Compound	Symmetry	Case	Functional	Remark	Result
a-Hf<sub>0.48</sub>P<sub>0.45</sub>Ta<sub>0.07</sub>O<sub>2.26</sub>	-	-	ML-r2SCAN meta-GGA	a learned potential made the glass	dielectric constant κ (static) 9.4
RhBO<sub>3</sub>	R-3c	temperature: 300	ML-r2SCAN meta-GGA	-	κ<sub>L</sub> (avg., isotopically pure, 300 K, r2SCAN-BTE) 65 W m⁻¹ K⁻¹
In<sub>2</sub>PdO<sub>5</sub>	Cmcm	Zr replacing In (Zr<sub>In</sub>)	ML-HSE06 hybrid DFT	further charges may be stable	(+1/0) thermodynamic transition level above the valence band edge 1.67 eV
amorphous Sc58Zr30Sn12 oxide	-	-	ML-r²SCAN+rVV10	a learned potential made the glass	mass density 4.77 g/cm³
Ba<sub>2</sub>ZnH<sub>4</sub>	I4/mmm	temp. 300 K	ML-r2SCAN meta-GGA	-	κ<sub>L</sub> (isotopically pure) 4.0 W m⁻¹ K⁻¹
Ho<sub>0.9</sub>Ge<sub>0.1</sub>O<sub>1.55</sub> on top of WS<sub>2</sub> monolayer	-	-	ML-r²SCAN with hybrid band edges	a learned potential made the glass; this method failed a lab check; 4f levels left out	conduction-edge offset (Ho<sub>0.9</sub>Ge<sub>0.1</sub>O<sub>1.55</sub> relative to WS<sub>2</sub>) 2.84 eV
NbRe	Pm-3m	-	ML-r2SCAN meta-GGA	-	bulk modulus B<sub>0</sub> 282 GPa
HfOs deposited on InGaAs<sub>2</sub>(001)	-	-	ML-r2SCAN meta-GGA	-	interface energy E<sub>int</sub> 0.83 J m⁻²